Surrogate-model predictions

theta-alumina (space group C2/m), complex of Be incorporated on the Al sublattice and Na incorporated on the Al sublattice (BeAl–NaAl) by estimated DFT-HSE06 → E_b (Be_Al⁻¹ + Na_Al⁻² → (Be_Al-Na_Al)⁻³, energy released on pairing) -0.87 eV
beta-Si3N4 (space group P63/m), O on N's site next to Sc on Si's site by surrogate DFT-HSE06 → E_b (O_N⁻³ + Sc_Si⁻¹ → (O_N-Sc_Si)⁻⁴, energy released on pairing) -1 eV
diamond (carbon), complex of the Fe interstitial and the Ni interstitial (Fe_i–Ni_i) by surrogate DFT-HSE06 → E_b (Fe_i⁺¹ + Ni_i⁺¹ → (Fe_i-Ni_i)⁺², energy released on pairing) -0.11 eV
rutile tin dioxide, complex of La incorporated on the Sn sublattice and Te incorporated on the O sublattice (LaSn–TeO) by ML-predicted DFT-HSE06 → E_b (La_Sn⁺¹ + Te_O⁺⁴ → (La_Sn-Te_O)⁺⁵, energy released on pairing) 3.73 eV
diamond-cubic Ge (space group Fd-3m), Zn on Ge's site next to Zn on Ge's site by ML-estimated DFT-HSE06 → E_b (Zn_Ge⁻² + Zn_Ge⁻² → (Zn_Ge-Zn_Ge)⁻⁴, energy released on pairing) -1.45 eV
zinc-blende GaAs (space group F-43m), Sb on Ga's site next to interstitial O by ML-predicted DFT-HSE06 → E_b (Sb_Ga⁺² + O_i⁰ + 2 e⁻ → (Sb_Ga-O_i)⁰, energy released on pairing) 0.15 eV
2H-WS2 (space group P63/mmc), Ge on W's site next to Se on S's site by ML-estimated DFT-HSE06 → E_b (Fermi energy at the conduction band edge, energy released on pairing) -0.06 eV
aluminum nitride, complex of Fe incorporated on the Al sublattice and a N interstitial (Fe_Al–N_i) by ML-DFT-HSE06 → E_b (Fe_Al⁰ + N_i⁻¹ → (Fe_Al-N_i)⁻¹, energy released on pairing) 0.95 eV
monoclinic zirconia (space group P21/c), complex of Si incorporated on the Zr sublattice and the Cl interstitial (Si_Zr–Cl_i) by estimated DFT-HSE06 → E_b (Si_Zr⁺¹ + Cl_i⁺² → (Si_Zr-Cl_i)⁺³, energy released on pairing) 0.82 eV
4H-silicon carbide, complex of Hf incorporated on the C sublattice and Ti incorporated on the Si sublattice (HfC–TiSi) by ML-predicted DFT-HSE06 → E_b (neutral pair from neutral constituents, energy released on pairing) 0.65 eV
rutile titanium dioxide (space group P42/mnm), complex of Li incorporated on the Ti sublattice and P incorporated on the O sublattice (LiTi–PO) by ML-DFT-HSE06 → E_b (Fermi level at the host's own trapped hole's level, energy released on pairing) 1.18 eV
zinc oxide, complex of In incorporated on the Zn sublattice and Ti incorporated on the Zn sublattice (InZn–TiZn) by surrogate DFT-HSE06 → E_b (neutral pair from neutral constituents, energy released on pairing) -0.26 eV
magnesium oxide, complex of Nb incorporated on the Mg sublattice and Sn incorporated on the Mg sublattice (NbMg–SnMg) by ML-estimated DFT-HSE06 → E_b (Nb_Mg⁺³ + Sn_Mg⁺² → (Nb_Mg-Sn_Mg)⁺⁵, energy released on pairing) -2.38 eV
molybdenite (molybdenum disulfide) (space group P63/mmc), complex of Si incorporated on the Mo sublattice and a Mo-site vacancy (SiMo–VMo) by surrogate DFT-HSE06 → E_b (Fermi energy at the conduction band edge, energy released on pairing) -0.17 eV
cubic indium oxide, complex of Ca incorporated on the In sublattice and Si incorporated on the In sublattice (CaIn–SiIn) by estimated DFT-HSE06 → E_b (Ca_In⁰ + Si_In⁺¹ → (Ca_In-Si_In)⁺¹, energy released on pairing) 0.76 eV
beta-gallium oxide, complex of Si incorporated on the Ga sublattice and the Cl interstitial (Si_Ga–Cl_i) by estimated DFT-HSE06 → E_b (Si_Ga⁺¹ + Cl_i⁻¹ → (Si_Ga-Cl_i)⁰, energy released on pairing) 0.52 eV